Machine-learning estimates for known or invented materials.

amorphous SiO2/HfO2 with an oxide layer of 75% Cs and 25% Ba by ML-r²SCAN (remark: a learned potential made the glass; this method failed a lab check; the HfO2 is largely crystalline) -> threshold shift -2.076 V
a-SiO2/a-HfO2 (oxide layer: 50% Ga + 50% In) by ML-r²SCAN (remark: a learned potential made the glass; this method failed a lab check; the HfO2 is largely crystalline) -> threshold shift -0.037 V
amorphous SiO2/HfO2 with an oxide layer of 75% Be and 25% Te by ML-r²SCAN (remark: a learned potential made the glass; this method failed a lab check; the HfO2 is largely crystalline) -> threshold shift -0.112 V
a-SiO2/a-HfO2 (oxide layer: 50% Ti + 50% Sn) by ML-r²SCAN (remark: a learned potential made the glass; this method failed a lab check; the HfO2 is largely crystalline) -> threshold shift -0.116 V
amorphous SiO2–HfO2 dielectric stack incorporating an interlayer of zirconium oxide by ML-r²SCAN (remark: a learned potential made the glass; this method failed a lab check; the HfO2 is largely crystalline) -> threshold shift -0.091 V
a-SiO2/a-HfO2 (oxide layer: 75% Ta + 25% Li) by ML-r²SCAN (remark: a learned potential made the glass; this method failed a lab check; the HfO2 is largely crystalline) -> threshold shift -0.488 V
a-SiO2/a-HfO2 (oxide layer: 75% Dy + 25% Rb) by ML-r²SCAN (remark: a learned potential made the glass; this method failed a lab check; the HfO2 is largely crystalline) -> threshold shift -0.798 V
a-SiO2/a-HfO2 (oxide layer: 75% Ta + 25% Mo) by ML-r²SCAN (remark: a learned potential made the glass; this method failed a lab check; the HfO2 is largely crystalline) -> threshold shift -0.286 V
amorphous SiO2/HfO2 with an oxide layer of 75% B and 25% Tm by ML-r²SCAN (remark: a learned potential made the glass; this method failed a lab check; the HfO2 is largely crystalline) -> threshold shift -0.189 V
a-SiO2/a-HfO2 (oxide layer: 50% P + 50% U) by ML-r²SCAN (remark: a learned potential made the glass; this method failed a lab check; the HfO2 is largely crystalline) -> threshold shift -0.452 V
amorphous SiO2/HfO2 with an oxide layer of 50% Dy and 50% Yb by ML-r²SCAN (remark: a learned potential made the glass; this method failed a lab check; the HfO2 is largely crystalline) -> threshold shift -0.339 V
a-SiO2/a-HfO2 (oxide layer: 75% Ta + 25% Pb) by ML-r²SCAN (remark: a learned potential made the glass; this method failed a lab check; the HfO2 is largely crystalline) -> threshold shift -0.377 V
a-SiO2/a-HfO2 (oxide layer: 75% Yb + 25% Sr) by ML-r²SCAN (remark: a learned potential made the glass; this method failed a lab check; the HfO2 is largely crystalline) -> threshold shift -0.528 V
a-SiO2/a-HfO2 (oxide layer: 75% Ru + 25% Nb) by ML-r²SCAN (remark: a learned potential made the glass; this method failed a lab check; the HfO2 is largely crystalline) -> threshold shift -0.287 V
amorphous SiO2/HfO2 with an oxide layer of 75% Ca and 25% Dy by ML-r²SCAN (remark: a learned potential made the glass; this method failed a lab check; the HfO2 is largely crystalline) -> threshold shift -0.770 V
a-SiO2/a-HfO2 (oxide layer: 75% Al + 25% Pa) by ML-r²SCAN (remark: a learned potential made the glass; this method failed a lab check; the HfO2 is largely crystalline) -> threshold shift 0.114 V